Estimated by a model fitted to DFT

ML-predicted hybrid DFT (HSE06) predicts that C on B's site next to interstitial Cl in h-BN [P63/mmc] (remark: shallow levels aren't counted) has a double donor level (+/2+) above E_v of 1.64 eV.

ML-estimated hybrid DFT (HSE06) gives a N–Br defect pair (N_O–Br_O) in monoclinic HfO2 (remark: shallow levels aren't counted) a transition level (3+/4+) above E_v of 1.13 eV.

ML-predicted hybrid DFT (HSE06) predicts that a Ga–Cu defect pair (Ga_Si–Cu_Si) in alpha-quartz SiO2 (remark: shallow levels aren't counted) has a triple acceptor level (3-/2-) above E_v of 4.53 eV.

ML-hybrid DFT (HSE06) predicts that a Mg–Ca defect pair (Mg_In–Ca_In) in InP (remark: shallow levels aren't counted) has an acceptor level (-/0) above E_v of 0.05 eV.

surrogate hybrid DFT (HSE06) predicts that Ta on Zr's site next to W on Zr's site in monoclinic ZrO2 [P21/c] (remark: shallow levels aren't counted) has a double acceptor level (2-/-) above E_v of 5.21 eV.

ML-hybrid DFT (HSE06) gives B on Si's site next to interstitial N in 4H-SiC [P63mc] (remark: shallow levels aren't counted) a donor level (0/+) above E_v of 0.85 eV.

ML-predicted hybrid DFT (HSE06) gives C on O's site next to Zn on Sn's site in rutile SnO2 [P42/mnm] (remark: shallow levels aren't counted) a transition level (0/2+) above E_v of 2.48 eV.